Estimates, from a fitted model

Columns: ML-estimated bulk modulus B [GPa]; ML-estimated volume per atom V₀ [Å³]; ML-estimated Debye temperature [K]
NdFeAsO₀.₆₃F₀.₃₇: 93 17.16 306
Dy1 Mg1 Rb1 Te3: 21.9 35.1 161
LiCaAs3O9: 78 12.35 438
MnTeO4: 123 12.21 431
B3 Ca2 H13: 32.8 9.42 479
As4 Eu1 Fe4 Sr1: 59 18.89 264
Ag3 F7 Si1: 53 13.27 208
Ba2 Cr1 I2 O11 P1: 49.2 15.61 273
trigonal F1 O1 Rh1 (P3m1): 137 11.10 379
orthorhombic As7 Co12 Ge2 (Pnma): 159 12.88 360
Ir1 Pd1: 266 14.26 360
Al3 Mo4 O3 Pr2: 146 15.73 397
Ga1 In2: 46.2 23.9 153
Mg1 Zn1: 52 17.87 347
Cr2PdC: 208 11.16 423
Cl5 V1: 9.5 26.2 169